Estimates, from a fitted model

For each compound: ML-estimated a lattice parameter [nm]; ML-estimated formation enthalpy [eV/atom]; ML-estimated bulk modulus [GPa]; ML-estimated θ_D [K]; ML-estimated highest optical phonon frequency [cm⁻¹]
niobium oxytrifluoride (NbOF$_{3}$) (space group P-42$_{1}$m), 0.668 -3.15 33.9 323 998
ZnCuCl$_{4}$ (space group I4/mcm), 0.676 -1.10 20.9 196 376
NdAl4Ag (space group F-43m), 0.676 -0.41 85 382 328
Eu$_{2}$ScVO$_{7}$ (space group Fd-3m), 1.026 -3.35 158 448 798
CsTaN2 (space group R-3m), 0.5908 -1.01 69 226 925
Cu$_{0.11}$Zn$_{0.89}$Cr$_{2}$S$_{4}$ (space group Fd-3m), 1.039 -0.94 94 370 399
Eu$_{3}$Al (space group P6$_{3}$/mmc), 0.633 -0.27 20.4 154 157
Gd$_{2}$LaI (space group Fm-3m), 0.4986 -0.79 38.4 158 123
Ti5Cu3Hg6 (space group P42mc), 0.4743 -0.15 109 250 265
InSeF (space group P4/nmm), 0.4297 -1.55 46.3 220 338
Hf8.96Ta0.04Sb4NiO0.84 (space group P63/mmc), 0.826 -0.87 134 242 327
InTm$_{3}$Ge (space group Pm-3m), 0.5840 -0.75 73 258 215
Pr3Ni3O (space group Fd-3m), 1.027 -1.00 83 219 336
Cd$_{0.97}$Ni$_{0.03}$S (space group P6$_{3}$mc), 0.4106 -0.75 61 214 302
MgNi$_{3}$C$_{0.8685}$B$_{0.0965}$ (space group Pm-3m), 0.4108 -0.17 165 321 708
Ti2NiGe (space group P63/mmc), 0.4507 -0.61 140 420 311
Tb$_{0.8}$Dy$_{0.2}$P (space group Fm-3m), 0.6094 -1.74 95 350 296
BaTi$_{4}$Cu$_{3}$Se$_{12}$ (space group Im-3), 1.022 -1.07 70 246 281
Zr(VSn)6 (space group P6/mmm), 0.5461 -0.26 127 406 316
Li$_{4}$IrO$_{4}$ (space group I4/m), 0.687 -1.75 67 433 743
MnSiRuCl (space group Fm-3m), 0.5706 -0.65 79 296 413
La$_{0.6}$Ga$_{0.4}$O$_{2}$ (space group I4$_{1}$/amd), 0.5587 -2.67 133 395 792
AlFeNiPd (space group Fm-3m), 0.5688 -0.44 160 337 300
Sr$_{0.7}$Ca$_{0.3}$MgPdF$_{4}$ (space group P2$_{1}$3), 0.814 -3.23 75 372 546